Crystal & Space group & System & Functional & Remark & Result \\
\hline
monoclinic Na$_{2}$ZnNiO$_{4}$ & C2/c & - & ML-r2SCAN & - & distance to the next valence band 0.09 eV \\
orthorhombic ordered Cd$_{0.5}$Zn$_{0.5}$Te & Pmc2$_{1}$ & (1 1 0) facet & ML-r2SCAN+rVV10 & - & tensile surface stress averaged over directions 0.3 N/m \\
Tm7UCo7Ni5Te28 & P4/mmm & - & ML-r2SCAN+rVV10 & - & rms Fermi velocity 2.8 ×10⁵ m/s \\
hexagonal V$_{4}$CrGaC$_{2}$ & P$\bar{6}$m2 & - & ML-r2SCAN & - & cohesive energy 5.5 eV/atom \\
orthorhombic Cs$_{4}$CaSeIBr$_{2}$Cl & Pnma & - & ML-HSE06 & - & predicted least direct gap with spin-orbit coupling 3.7 eV \\
orthorhombic Ga$_{5}$In & Cmmm & - & ML-r2SCAN & - & plasmonic quality −ε1/ε2 at 633 nm 2.4 \\
monoclinic Pb$_{2}$CuIrO$_{6}$ & C2/m & - & ML-r2SCAN & - & hydrostatic bulk modulus 89 GPa \\
hexagonal Hf$_{2}$BiPd & P6$_{3}$/mmc & - & ML-r2SCAN & - & hydrostatic bulk modulus 119 GPa \\
trigonal ZnCd$_{6}$Hg$_{2}$Se$_{9}$ & P31m & - & ML-r2SCAN+rVV10 and r2SCAN & - & largest longitudinal e 0.3 C/m² \\
BaPtAl6 & P4/mmm & - & ML-r2SCAN & - & cohesive energy with spin-orbit coupling 4.1 eV/atom \\
monoclinic FrTlS & C2/m & - & ML-r2SCAN + SOC & - & conduction spin splitting 0 meV \\
orthorhombic NaH$_{2}$PO$_{4}$ & Pna2$_{1}$ & 300 K & ML-r2SCAN & - & four phonon percent of heat carrying phonons scattering 25 \\
trigonal SrGeSO$_{6}$ & P312 & - & ML-r2SCAN shifted to the HSE06 gap & - & refractive index at long wavelengths 1.7 \\
monoclinic La$_{3}$Au$_{2}$Sb$_{4}$ & C2/m & - & ML-r2SCAN & - & density 8.3 g/cm³ \\
Si$_{26.9}$Al$_{7.5}$Ca$_{5.2}$O$_{40.5}$N$_{19.9}$ glass & - & - & ML-r2SCAN+rVV10 & a learned potential made the glass & mean bond length 1.85 Å \\
tetragonal AsInMg$_{2}$Se$_{4}$ & I$\bar{4}$m2 & - & ML-r2SCAN+rVV10 & - & least unscreened plasma energy over polarisations 0.5 eV \\